Within ML-r²SCAN, MoCdCa2O6 (P21/c) is found to have an electron density-of-states effective mass of 2.38 m_0.
Within ML-r2SCAN+rVV10, USc2Rb3S6 (P21) is found to have an electron density-of-states effective mass of 1.23 m_0.
Within ML-r2SCAN+rVV10, RbCdSbBr6 (P312) is found to have an electron density-of-states effective mass of 1.79 m_0.
Within ML-r²SCAN, KLiBi$_{2}$Mo$_{4}$O$_{16}$ (C2/c, monoclinic) is found to have an electron density-of-states effective mass of 5.6 m_0.
Within ML-r²SCAN, Ba$_{4}$Y$_{2}$Cu$_{6}$O$_{13}$ (Fmmm, orthorhombic) is found to have an electron density-of-states effective mass of 2.8 m_0.
CaTiO$_{3}$ (R3m, rhombohedral) was studied in ML-r²SCAN, where its electron density-of-states effective mass equals 4.5 m_0.
Within ML-r²SCAN, TmMoO$_{4}$Cl (C2/m, monoclinic) is found to have an electron density-of-states effective mass of 1.78 m_0.
FrCuCl$_{3}$ (C2/m, monoclinic) was studied in ML-r2SCAN+rVV10, where its electron density-of-states effective mass equals 11.5 m_0.
PrAl22O34 (P1) was studied in ML-r²SCAN, where its electron density-of-states effective mass equals 2.43 m_0.
Within ML-r²SCAN, Na$_{3}$Sc(BO$_{3}$)$_{2}$ (P2$_{1}$/c, monoclinic) is found to have an electron density-of-states effective mass of 0.64 m_0.
NaOH (P4/nmm) was studied in ML-r2SCAN+rVV10, where its electron density-of-states effective mass equals 0.47 m_0.
LaAgSe$_{2}$ (P$\bar{4}$2$_{1}$m, tetragonal) was studied in ML-r²SCAN, where its electron density-of-states effective mass equals 0.37 m_0.
Within ML-r2SCAN+rVV10, C$_{20}$H$_{30}$Sb$_{4}$O$_{10}$ (P$\bar{1}$, triclinic) is found to have an electron density-of-states effective mass of 5.0 m_0.
Within ML-r2SCAN+rVV10, Zr$_{2}$H$_{8}$B$_{2}$F$_{6}$LiSbO (Cmcm, orthorhombic) is found to have an electron density-of-states effective mass of 4.1 m_0.
S$_{14}$H$_{19}$AlF$_{2}$O$_{3}$ (P$\bar{1}$, triclinic) was studied in ML-r2SCAN+rVV10, where its electron density-of-states effective mass equals 4.0 m_0.
CuMg$_{14}$BeO$_{16}$ (P4/mmm, tetragonal) was studied in ML-r²SCAN, where its electron density-of-states effective mass equals 7.4 m_0.